We used a machine-learned model to estimate what the named method would give for every value below; these are not calculations or measurements. Some random noise has been added.

What does surrogate r2SCAN give for the solute segregation energy (energy with the dopant at its preferred interface site less that with it in the semiconductor) of the a-B₀.₉Hf₀.₁O₁.₅₅/Si(001) interface with As substituting for Si (remark: an idealized interface; a learned potential made the glass)? -0.3 eV.
Question: For the Sr₅Si₃/SiGe(001) interface with one Co atom in an interstitial position (remark: an idealized interface), what is the segregation energy in surrogate r2SCAN? Answer: -1.19 eV.
For reference, the surrogate r2SCAN segregation energy (energy change on moving the dopant from inside the semiconductor to its most stable interface site) for one Zn atom in place of a host Si atom at the boundary between Si(111) and a film of Mo₃Si (remark: an idealized interface) is -1.53 eV.
Within surrogate r2SCAN, the bulk-to-interface transfer energy (dopant energy at the best interface site minus that in the semiconductor) for the a-AlLaO₃/Ge(001) interface with Te at a site normally held by Ge (remark: an idealized interface; a learned potential made the glass) comes to -1.3 eV.
Method: surrogate r2SCAN; property: dopant segregation energy; structure: the TaB₂/Si(001) heterointerface hosting an interstitial O atom (remark: an idealized interface); value: -0.5 eV.
When Zn at an interstitial site located at the Si(110)/CaSi boundary (remark: an idealized interface) is treated with surrogate r2SCAN, the segregation energy (final minus initial energy as the dopant leaves the semiconductor interior for the best interface site) is about -1.1 eV.
For a single Cr interstitial located at the SiGe(110)/NiGe (MnP type) boundary (remark: an idealized interface), we find the surrogate r2SCAN minimum segregation energy (interface minus semiconductor interior, at the most favourable site) to be -1.75 eV.
Surrogate r2SCAN interfacial dopant segregation energy for an interface between ZrSi and Si(110) containing the B_i defect (remark: an idealized interface): about -3.4 eV.
In the surrogate r2SCAN description of a substitutional Ga atom in the interfacial region of Co (hcp)/Si(001) (remark: an idealized interface), the segregation energy (best interface site versus semiconductor bulk, negative values favour pile-up) is -1.2 eV.
We consider an extra Ru atom between lattice sites placed at the Tl (hcp)-on-Si(001) interface (remark: an idealized interface), for which the surrogate r2SCAN segregation energy (dopant energy at the best interface site minus that inside the semiconductor) is -1.1 eV.
